# Machine-learning estimates for known or invented materials

InNaS₂(100) surface (#122) was studied in ML-r2SCAN, where its E_vac − E_VBM equals 5.95 eV.
Within ML-r2SCAN, TiSb₂P₂O₁₀(101) surface (#62) is found to have an E_vac − E_VBM of 6.94 eV.
CoInF₄(001) surface (#140) was studied in ML-r2SCAN, where its E_vac − E_VBM equals 5.34 eV.
Within ML-r²SCAN+rVV10, CdNb₂Ge₂SbO₈F₃(001) surface (#11) is found to have an E_vac − E_VBM of 6.21 eV.
Within ML-r²SCAN+U+rVV10, CdCs₃Br₅(100) surface (#140) is found to have an E_vac − E_VBM of 5.79 eV.
BaZrNb₂O₈(0001) surface (#164) was studied in ML-r2SCAN, where its E_vac − E_VBM equals 5.92 eV.
ScIn₃O₆(100) surface (#14) was studied in ML-r²SCAN+rVV10, where its E_vac − E_VBM equals 6.44 eV.
Within ML-r²SCAN+rVV10, the (10-2) surface of ZrTeSeS (P21/m) is found to have an E_vac − E_VBM of 4.98 eV.